Neural-network predictions:

Calculations on monoclinic La₂NbP₃ (C2/c, monoclinic) with ML-HSE06 yield a predicted bandgap energy of 0.00 eV.
Calculations on monoclinic Mg₆Ta₃Zn₆Ga₅N₁₈ (Cc, monoclinic) with ML-HSE06 yield a predicted bandgap energy of 3.33 eV.
With ML-HSE06, we obtain for K2CeO3 (Pna21) a predicted bandgap energy of 4.26 eV.
With ML-HSE06, we obtain for tetragonal HfSc₂Ge₂Cl₅ (P4/nmm, tetragonal) a predicted bandgap energy of 0.00 eV.